Estimated by a model fitted to DFT

When the Fe–Lu complex (Fe_Hf–Lu_Hf) in monoclinic HfO2 is calculated with surrogate HSE06 (remark: shallow levels aren't counted), the (2-/3-) thermodynamic transition level above the valence band edge is 3.66 eV.